All results below come from a machine-learned surrogate that estimates what the named method would give; none is a calculation or measurement. Some random noise has been added.

The binding energy of the complex (neutral defects, positive if bound) obtained with surrogate HSE for the Au–In complex (Au_Si–In_Si) in zinc-blende GeSi (compositionally ordered alloy) is 0.5 eV.
In the case of a pair made of an aluminum atom occupying a germanium lattice site and a cadmium atom occupying a germanium lattice site in zinc-blende Si0.5Ge0.5 (an ordered alloy), the E_bind (> 0 is attractive) for neutral defects from surrogate HSE is about 0.47 eV.
For a dopant-vacancy complex of composition Mg2V in α-germanium with interstitial Nb attached, the surrogate HSE sequential binding energy (energy with which the preformed neutral cluster holds one further neutral interstitial) is about 1.86 eV.
With exchange and correlation described by surrogate HSE, the binding energy (positive if they attract) (between neutral defects) for the platinum–antimony complex (Pt_i–Sb_Si) in Si-I is about 0.5 eV.
Within surrogate HSE, the overall binding energy for the vacancy-dopant cluster BGeV in diamond cubic elemental silicon (remark: all defects neutral) comes to 1.0 eV.
The surrogate HSE number for the association energy (neutral defects, isolated defects minus complex) of a Sn–Hf defect pair (Sn_Si–Hfᵢ) in zinc-blende Si₀.₅Ge₀.₅ (long-range-ordered alloy) is 0.6 eV.
If surrogate HSE is used for the zinc-zinc pair (ZnSi–ZnSi) in zinc blende Si0.5Ge0.5 (alloy with ordered site occupancy), the resulting pair binding energy for neutral defects (energy cost of separating the pair) is 0.37 eV.
The binding energy (positive if they attract) (between neutral defects) for the tantalum–boron complex (Ta_i–B_Si) in zinc-blende Si0.5Ge0.5 (alloy with ordered site occupancy), according to surrogate HSE, is 1.3 eV.
The surrogate HSE functional places the association energy for neutral defects (> 0 is attractive) for P on Ge's site next to interstitial S in diamond-cubic Ge (Fd-3m) at 0.66 eV.
The entry for a vacancy decorated with two C and one Sb on adjacent substitutional sites in diamond-cubic Ge records the surrogate HSE overall cluster binding energy (all species neutral, positive when more stable than the fully separated parts) as 1.90 eV.
